Estimates for ideal, clean interfaces

Compound  Functional  Remark  Work of separation [J/m²]
Fd-3m La2Hf2O7(110) on I4/m Ba2CaWO6(112)  ML-estimated r²SCAN+rVV10  -  1
CoSn(101̄0) on top of Ag₂ZnSiS₄(010)  ML-estimated r²SCAN+rVV10  this method failed a lab check: work of separation  1.16
Fm-3m Pb(111) on R-3c InF3(10-14)  ML-estimated r²SCAN+rVV10  this method failed a lab check: work of separation  0.83
Pt₅Se₄(001) on top of SrPd₂(110)  ML-estimated r²SCAN+rVV10  -  1.97